# Learned estimates of DFT results for materials that may not exist

ML-r2SCAN+rVV10 run on monoclinic FrRb4CaMg2ICl10 [No. 14] finished: effective mass of electrons = 0.40 m_0
ML-r2SCAN+rVV10 with HSE06 band edges run on cubic NbN(100)/SiO2(100) [P4_12_12] interface (remark: this method failed a lab check) finished: n-type SBH = 3.13 eV
ML-r2SCAN+rVV10 run on monoclinic LiBH3 [No. 14] finished: formation energy = -0.31 eV atom⁻¹
ML-r²SCAN run on tetragonal Ba8In3GaTe4Se10 [No. 127] finished: static dielectric constant κ = 14.2